Machine-learning estimates, not calculations

Crystal	Method	Remark	Work of interfacial separation [J/m2]
P-6m2 WN(10-10) on I4/mmm Ca4As2O(001)	estimated r²SCAN+rVV10	this method failed a lab check: work of separation	0.91
P4/mmm FePt(100) on Ama2 Sr2GeSe4(100)	estimated r²SCAN+rVV10	this method failed a lab check: work of separation	1.4
P-4m2 InGaSb2(100) [zincblende (110)] on R-3m KNdS2(10-14)	estimated r²SCAN+rVV10	-	0.41
HfSi₂ (021) deposited on SrNbO₃ (100)	estimated r²SCAN+rVV10	-	2.13